A machine-learned model estimated all of the following values to approximate the stated functional; they are not calculations or measurements. Some random noise has been added.

Applied to Ru (0001)/Y2SiO5 (-111) with Cr at 1/4 monolayer coverage between film and substrate (remark: not checked against measurements), ML-predicted DFT (r2SCAN) gives the relaxed work of separation (impurity left on the energetically preferred surface) as about 1.3 J/m².
For the TiN (001)/WC-terminated W2C (110) stack with C at a coverage of 0.50 ML between the layers (remark: not checked against measurements), the ML-predicted DFT (r2SCAN) relaxed interfacial work of separation is 0.04 J/m².
The ML-predicted DFT (r2SCAN) functional places the relaxed separation work for the Sr (001)/LaScO3 (100) junction incorporating 2.9e14 C atoms per square centimetre (remark: not checked against measurements) at 0.84 J/m².
As for Cu3Au (111) on VB (101) with N at an areal density of 11.8 nm^-2 between them (remark: not checked against measurements), the relaxed work of separation (cost per unit area of detaching the film, with the impurity on the more favourable face) with ML-predicted DFT (r2SCAN) comes out at 1.0 J/m².
In the case of the Nb (110)/TiN (110) interface with 4.5 Cl atoms per square nanometre (remark: not checked against measurements), the relaxed adhesion energy (work per area to split the interface, minimized over which surface keeps the impurity) from ML-predicted DFT (r2SCAN) is about 0.9 J/m².
For the relaxed film-substrate work of separation of W (110) on B-terminated W2B (001) with S at 1/3 monolayer coverage trapped beneath the film (remark: this method has passed no lab check, and failed one on pairs that react), ML-predicted r2SCAN+rVV10 yields about 1.3 J/m².
